Crystal, Symmetry, System, Functional, Remark, Result
Ba2TlP2O8, C2/m, -, ML-r²SCAN and HSE06, -, clamped-ion dielectric permittivity ε(∞) 3.0
BiLuSe3, P-31c, (0001) surface plane, ML-r²SCAN+rVV10, -, E_vac − E_VBM 6.4 eV
MgPdF6, R-3, "Mg and Pd on each other's sites, charge: 0", ML-r²SCAN+U, -, energy required to interchange two atoms on nearby lattice sites 2.6 eV
PbCdCu2Se2S2, Fmm2, -, ML-r2SCAN, without LO-TO splitting, ω_max(Γ) 283 cm-1
"non-crystalline Ge–Si–Ta–O (23.4 at.% Ge, 6.9 at.% Si, 2.6 at.% Ta and 67.1 at.% O)", -, -, ML-r²SCAN+rVV10, a learned potential made the glass, Young's modulus 51 GPa
Ga24SbO47, P1, (001) surface plane, ML-PBEsol, -, surface energy σ 0.9 J/m²
Cr3InMn2Se8, R-3m, absolute temperature 300 K, ML-r2SCAN, -, monoisotopic lattice thermal conductivity 7 W/(m·K)
BaO, Fm-3m, O-site N, ML-r²SCAN with HSE06 band edges, further charges may be stable, trap level Et − Ev (1+/0) 1.1 eV
"non-crystalline Bi–Ta–O (32.6 at.% Bi, 5.3 at.% Ta and 62.1 at.% O)", -, -, ML-r²SCAN+rVV10, a learned potential made the glass, Young's modulus 48 GPa
MgSr2As2, Cmc21, "Sr-site La, growth conditions giving the lowest defect formation energy", ML-r²SCAN+rVV10 with HSE06 band edges, further charges may be stable, E_form (EF at midgap) 0.0 eV
AgNa2Ba3B27O45, R3c, -, ML-r2SCAN, -, shear modulus G 20 GPa
SnGeI4, P2/m, (100) surface, ML-r²SCAN+D4, -, E_vac − E_VBM 6.0 eV
Gd3N2S, P-3m1, (10-13) surface plane, ML-r2SCAN, -, electron work function 2.5 eV
orthorhombic RhLaO3, -, (121) surface plane, ML-r²SCAN+rVV10, -, E_vac − E_VBM 4.9 eV
Fr2ZrP2O8, P-3m1, -, ML-HSE06, -, clamped-ion dielectric permittivity ε(∞) 2.7
AgNO3, R3c, "neutral Ag vacancy, Ag-rich", ML-r2SCAN, -, formation energy 1.1 eV